{"formula": "F6HfO3PbZr", "sg": "I4mm, no. 107", "xc": "ML-r2SCAN meta-GGA", "formation energy [eV per atom]": -3.24}
{"formula": "Ni5Ga3 on Ge(111)", "xc": "ML-r2SCAN with HSE06 band edges", "remark": "this method failed a lab check", "electron barrier [eV]": 0.61}
{"formula": "Fr2Te", "sg": "Pnma, no. 62", "xc": "ML-r2SCAN+rVV10", "formation energy [eV per atom]": -1.16}
{"formula": "Ga7Ir8Mn2Na2Ni2", "sg": "Cm, no. 8", "xc": "ML-r2SCAN meta-GGA", "formation energy [eV per atom]": -0.38}
{"formula": "In0.8125Ga0.1875As/In0.4375Ga0.5625As0.5625P0.4375 on InP(001)", "xc": "ML-HSE06 + SOC", "remark": "this method failed a lab check", "hole barrier from the first layer into the second [eV]": 0.17}
{"formula": "RbSbO3", "sg": "R-3", "xc": "ML-r2SCAN+rVV10", "electron effective mass [electron masses]": 0.43}
{"formula": "Ta0.51Al0.22La0.17Sc0.1O1.696N0.21 glass", "xc": "ML-r2SCAN meta-GGA", "remark": "a learned potential made the glass", "estimated gap with tail states [eV]": 3.30}
{"formula": "BeHf2Y2Zn6", "sg": "P2_1/c, no. 14", "xc": "ML-r2SCAN, from the Fermi surface", "mean plasma frequency [eV]": 2.77}
{"formula": "Y2CoGa8", "sg": "P4/mmm", "case": "(112) surface", "xc": "an ML model of the study of adsorption in HSE06+D4 (starting from r2SCAN's structures)", "adsorption energy of O by HSE06+D4 [eV]": -0.96}
{"formula": "amorphous Ta40Hf38Co22 oxide", "xc": "ML-r2SCAN+rVV10", "remark": "a learned potential made the glass", "Young's modulus [GPa]": 113}
{"formula": "Ir2Mg9Sr", "sg": "I4_1/amd, no. 141", "xc": "ML-r2SCAN meta-GGA", "phonon-limited resistivity at 300 K [μΩ cm]": 37.9}
{"formula": "MoCr3N", "sg": "Pm-3m", "case": "N migration by the interstitial mechanism, path: the easiest", "xc": "ML-r2SCAN on a learned potential's paths", "migration barrier [eV]": 1.74}
{"formula": "two-layer Th2CuSe4", "xc": "ML-r2SCAN+rVV10", "remark": "this method failed a lab check", "work of separation [J/m²]": 0.328}
{"formula": "ordered Mo3In0.5Al0.5", "sg": "Pm-3, no. 200", "xc": "ML-r2SCAN meta-GGA", "formation energy [eV per atom]": -0.05}
{"formula": "BaGa2Mg2N4", "sg": "P4/m, no. 83", "case": "(110) face", "xc": "ML-r2SCAN meta-GGA", "ionization energy [eV]": 2.19}
{"formula": "a-SiO2/a-HfO2 (oxide layer: 75% Nb + 25% Th)", "xc": "ML-r2SCAN meta-GGA", "remark": "a learned potential made the glass; this method failed a lab check; the HfO2 is largely crystalline", "threshold shift [V]": -0.201}
{"formula": "C14H14N2", "sg": "P-1, no. 2", "case": "interstitial N", "xc": "ML-r2SCAN with HSE06 band edges", "remark": "further charges may be stable", "transition level above valence band (0/-1) [eV]": 2.62}
{"formula": "O8PdRa2V2", "sg": "P-1, no. 2", "case": "(-311) face, from the bulk band edges", "xc": "ML-HSE06 hybrid DFT", "ionization energy [eV]": 6.66}
{"formula": "tetragonal GeO2(101)/hexagonal MoTe2(0001) junction", "xc": "ML-r2SCAN+rVV10 with HSE06 band edges", "valence offset (film less substrate) [eV]": -3.13}
{"formula": "orthorhombic Sb2Se3(100)/tetragonal LaCuOSe(102) junction", "xc": "ML-r2SCAN+rVV10 with HSE06 band edges", "valence offset (film less substrate) [eV]": -0.80}
{"formula": "interface of PbTixGe1−xO3 (x = 0.25) with K0.5Na0.5Nb0.5Sb0.5O3 (substrate: NdGaO3(001))", "xc": "an ML model of a dielectric-dependent hybrid + SOC", "remark": "this method failed a lab check", "electron barrier from the first layer into the second [eV]": 0.90}
{"formula": "BeN2Si", "sg": "P-4m2, no. 115", "xc": "an ML model of an optimally tuned hybrid", "estimated band gap [eV]": 5.65}
{"formula": "interface of InxAl1−xN (x = 0.125) with AlxGa1−xN (x = 0.8125) (substrate: AlN(0001))", "xc": "ML-HSE06 + SOC", "remark": "this method failed a lab check", "hole barrier from the first layer into the second [eV]": 0.26}
{"formula": "Yb on Ge(111)", "xc": "ML-r2SCAN with HSE06 band edges", "remark": "this method failed a lab check", "electron barrier [eV]": 0.41}
{"formula": "Si0.76Al0.14Y0.1O1.586N0.196 glass", "xc": "an ML model of a learned potential", "density [g/cm³]": 2.67}
{"formula": "ClH2NS2Tl2", "sg": "Pmmn, no. 59", "xc": "ML-HSE06+D3", "formation energy [eV per atom]": -0.38}
{"formula": "Sc12NiB2Pd7", "sg": "R-3m", "xc": "ML-r2SCAN meta-GGA", "bulk modulus [GPa]": 103}
{"formula": "58.9SnO2·22.7Ga2O3·9.8SiO2·8.6ZnO glass", "xc": "ML-r2SCAN+rVV10", "remark": "a learned potential made the glass", "formation energy [eV/atom]": -1.92}
{"formula": "crystalline Ti3AuN4 on amorphous ZrO2 with 2 O/nm² between them", "xc": "ML-r2SCAN meta-GGA", "remark": "a learned potential made the glass", "unrelaxed work of separation [J/m²]": 3.58}
{"formula": "O9Ra3Sc2W", "sg": "P-3m1, no. 164", "xc": "ML-r2SCAN meta-GGA", "shear modulus [GPa]": 86}
{"formula": "Sc10Zn4SnBi", "sg": "P2/m", "xc": "ML-r2SCAN meta-GGA", "plasma frequency [eV]": 1.59}
{"formula": "rutile-type IrO2(100)/hexagonal InGaO3(10-10) interface", "xc": "ML-r2SCAN+rVV10 with HSE06 band edges", "remark": "this method failed a lab check", "electron barrier [eV]": 0.87}